According to ML-r²SCAN, quasi-harmonic to first order, RhTa₂ [P4₂/mnm] has a r2SCAN-calculated average linear thermal expansivity at room temperature of 6.1 10⁻⁶/K. According to ML-r²SCAN, BiGdS₄ [C2/c] (T = 300 K) has a κL (isotopically pure) of 1.76 W/(m K). At the ML-r²SCAN+rVV10 level, the Pb(100)/1L PbI₂ junction shows a work per unit area to rigidly separate the interface of 0.22 J/m^2. At the ML-r²SCAN+rVV10 level, a neutral silicon vacancy in Ga₂SiS [I4̄2d] (Si-rich) shows a formation enthalpy of 2.47 eV. According to ML-r²SCAN, Ni-Ir-P-Ta glass (21 at.% Ir, 20 at.% P and 11 at.% Ta, balance Ni) (remark: a learned potential made the glass) has a mass per unit volume of 12.55 g cm⁻³. According to ML-r²SCAN+rVV10, LiCu2AsS4 [I-42m] has a compression modulus of 67 GPa. According to ML-r²SCAN, Zn₂MgHfSi₂N₆ [Pmc2₁] has an isotope-pure κph at room temperature, averaged over directions (BTE, r2SCAN) of 23.5 W/(m K). At the ML model of a learned potential level, As-S-Ge-Te glass (21 at.% S, 15 at.% Ge and 12 at.% Te, balance As) shows a density (d) of 4.27 g cm⁻³.